All values below are estimates from a machine-learned model of what the named method would give, not calculations or measurements. Some random noise has been added.

Estimated r2SCAN puts the work of separation (relaxed separated slabs minus the joined interface, per unit area, with the impurity on its preferred side) for the Cr(110)/SiO2(111) (α-cristobalite structure) boundary decorated with P at 1.9 atoms per nm² (remark: not checked against measurements) at 0.78 J/m2.
The binding energy (neutral pair relative to its separate neutral parts, positive if bound) for the O vacancy in Hf0.5Zr0.5O2 in hafnia's polar orthorhombic form, with Hf and Zr in alternate (001) planes after capturing a single Zr interstitial, according to estimated HSE06, is 0.8 eV.
With estimated HSE06, the cluster binding energy (isolated neutral vacancy and dopants minus the neutral cluster) for the ZnN2V cluster in silicon is 6.17 eV.
If you need the total association energy (energy released when the vacancy and all dopants come together, all species neutral) for a vacancy decorated with one S and one Sn on adjacent substitutional sites in germanium, estimated HSE06 gives about 3.1 eV.
Modelling S on the Si sublattice at the plane of contact between ScGa3 and Si(110) (remark: an idealized interface) with estimated r2SCAN, one finds that the interfacial dopant segregation energy is -2.3 eV.
For an interface between WC (WC type) and Si(111) containing a single Sc interstitial (remark: an idealized interface), the estimated r2SCAN segregation energy per atom (most stable interface position minus a position inside the semiconductor) is about -1.4 eV.
As for Cl on the O sublattice directly beside Bi at a site normally held by O in anatase TiO2, the pair binding energy (neutral charge states, negative if unbound) with estimated HSE06 comes out at 2.4 eV.
